{"compound": "GaFeO3", "space_group": "Pna21", "method": "ML-DFT-HSE06", "ε∞": 4.59}